| Compound | Space group | Theory | Bulk modulus [GPa] |
|---|---|---|---|
| Mg3Ag7In2 | P4/mmm | ML-r2SCAN meta-GGA | 77 |
| orthorhombic C1 Co1 N2 Nb2 | Amm2 | ML-r2SCAN meta-GGA | 283 |
| orthorhombic Bi1 In1 O2 | Pnma | ML-r²SCAN+rVV10 | 96 |
| orthorhombic indium(II) sulfide (InS) | Imm2 | ML-r2SCAN meta-GGA | 28.1 |
| tetragonal Co2 Ge1 Ni5 | P4/mmm | ML-r2SCAN meta-GGA | 208 |
| Y6CAs2 | C2/m | ML-r²SCAN+rVV10 | 64 |
| orthorhombic Ca2 Ge3 Pt5 | Ibam | ML-r2SCAN meta-GGA | 127 |
| tetragonal Ca1 Na1 P1 Pd1 | P4/nmm | ML-r2SCAN meta-GGA | 40.7 |
| monoclinic O6 P2 Pd1 | C2/c | ML-r²SCAN+rVV10 | 47.3 |
| Mg5NbO6 | C2/m | ML-r2SCAN meta-GGA | 171 |
| AgGa2Te4 | R-3m | ML-r²SCAN+rVV10 | 33.4 |
| monoclinic Na2MoO4·H2O | Cc | ML-r2SCAN meta-GGA | 35.4 |